# Approximate values from a learned model for possibly hypothetical materials (not first-principles results)

When Nb3Fe on top of amorphous Al2O3 is calculated with ML-DFT-r2SCAN (remark: a learned potential made the glass), the rigid work of separation is 2.74 J/m².
We ran ML-r²SCAN+rVV10 on amorphous Nb92Hf8 oxide (remark: a learned potential made the glass) and found that its Young's modulus is 68 GPa.
We ran ML-HSE06 + spin-orbit coupling on the In0.25Ga0.75As0.0625Sb0.9375/In0.75Ga0.25As interface, coherently strained to (001)-oriented AlSb (remark: this method failed a lab check) and found that its hole barrier from the first layer into the second layer is 0.43 eV.
We ran ML-r²SCAN+rVV10 on a (2 2 -1) slab of gold gallium telluride Au2GaTe3 (space group Cc) and found that its specific surface energy is 0.42 J/m².
When Ag2HgGeTe2Se2 (space group P21/c) is calculated with ML-r²SCANh (remark: without LO-TO splitting), the highest optical phonon frequency at Γ is 266 cm^-1.
We ran ML-DFT-r2SCAN on a neutral nitrogen monovacancy in manganese nickel zinc nitride MnNi8Zn3N3 (space group Pmmm) (N-rich regime) and found that its defect formation energy is 0.36 eV.
We ran ML-PBEsol + spin-orbit coupling on Pt2NiGa intermetallic (space group P4/mmm) and found that its intrinsic resistivity at 300 K is 21.8 μΩ·cm.
We ran ML-r²SCAN+rVV10 with HSE06 band edges on β-PbF2(110) deposited on tetragonal Sr4As2O(001) and found that its hole barrier from the film into the substrate is -3.44 eV.
We ran ML-r²SCAN, quasi-harmonic to first order on the tin molybdenum oxide SnMo2O5 (space group Pmmm) and found that its direction-averaged linear expansion coefficient αL(300 K) computed with the r2SCAN functional is 5.1 ppm/°C.
We ran ML-r²SCAN with HSE06 band edges on a Sc5Sn3/N-terminated diamond(100) Schottky contact (remark: this method failed a lab check) and found that its barrier height ΦBn is 3.47 eV.
We ran ML-RPBE on a (1 0 0) slab of yttrium nickel selenide Y5Ni2Se2 (space group Cmce) and found that its CO adsorption energy (RPBE) is -1.39 eV.
When a VAu2/Ge(110) Schottky contact is calculated with ML-r²SCAN with HSE06 band edges (remark: this method failed a lab check), the barrier height ΦBn is 0.65 eV.
When Sr10Sb10Se9S6O10 (space group P3121) (temperature: 300) is calculated with ML-DFT-r2SCAN, the mean κ_lat at 300 K with no phonon–isotope scattering (r2SCAN phonon BTE) is 0.75 W/(m K).
We ran ML-DFT-HSE06 on a-Si0.7Sr0.24Mg0.06O1.7 (remark: a learned potential made the glass) and found that its estimated energy gap including band tails is 5.43 eV.
We ran ML-r²SCAN with HSE06 band edges on phosphorus on the germanium site in chalcopyrite magnesium germanium diphosphide (remark: further charges may be stable) and found that its ε(−/0) − Ev is 1.90 eV.
We ran ML-r²SCAN+rVV10 on the (001) surface of Zn5In2Te8 (space group C2) and found that its specific surface energy is 0.49 J/m².
We ran ML-DFT-HSE06 on Sc2Cr3B (space group R-3m) and found that its estimated electronic band gap is 0.00 eV.
We ran ML-DFT-r2SCAN on amorphous SiO2/HfO2 with an oxide layer of 50% Ta and 50% Mo (remark: a learned potential made the glass; this method failed a lab check; the HfO2 is largely crystalline) and found that its ΔVt is -0.289 V.
We ran ML-DFT-r2SCAN on AgCu (space group Pnma) and found that its K0 is 123 GPa.
When a-Hf0.54Nb0.29Ge0.17O2.145 is calculated with ML-r²SCAN with HSE06's shift (remark: a learned potential made the glass; this method failed a lab check), the estimated Tauc optical gap is 4.44 eV.
We ran ML-r²SCAN+rVV10 with HSE06 band edges on rhombohedral Ba2BiSbO6(10-14) deposited on orthorhombic LaCrO3(100) and found that its hole barrier from the film into the substrate is 0.44 eV.
When SSc3GaAl2O10 (space group C2/c) is calculated with ML-HSE06, on the structure from r²SCAN, the optical dielectric constant ε∞ calculated with HSE06 is 3.62.
When Ni(111) bonded to AlF3(10−10) is calculated with ML-r²SCAN+rVV10 with HSE06 band edges, the barrier height ΦBn is 2.62 eV.
When amorphous Si78W22 oxide is calculated with ML-DFT-r2SCAN (remark: a learned potential made the glass), the static dielectric constant is 4.88.
We ran ML-r²SCAN+rVV10 on fcc Th(100) grown on rhombohedral Ca2PI(0001) (remark: this method failed a lab check) and found that its work of separation per unit area is 0.55 J/m².
When the cesium silver cadmium chloride Cs3Ag2CdCl9 (space group P-3m1) is calculated with ML-DFT-HSE06, the estimated electronic band gap is 0.00 eV.
We ran ML-r²SCAN with HSE06 band edges on a Pd2Ga/InGaAs2(001) Schottky contact (remark: this method failed a lab check) and found that its barrier height ΦBn is 0.06 eV.
We ran ML-DFT-HSE06 on GdTiPH4O8 (space group P-1) and found that its high-frequency dielectric constant is 3.12.
We ran ML-DFT-r2SCAN on C and H on each other's sites in C13H10O5 (space group P-1) (charge: 0) and found that its energy cost of swapping two nearby atoms is 1.15 eV.
We ran ML-DFT-r2SCAN on a TiPdGe/InAlP2(001) Schottky contact and found that its γ_int is 0.49 J/m².
We ran ML-r²SCAN+rVV10 on the (110) surface of Zn3Bi4Sb2 (space group P-1) and found that its WF is 4.21 eV.
When a 4H-SiC channel with an amorphous NbO1.82N0.45 dielectric is calculated with ML-r²SCAN with hybrid band edges (remark: a learned potential made the glass; this method failed a lab check), the electron injection barrier is -0.60 eV.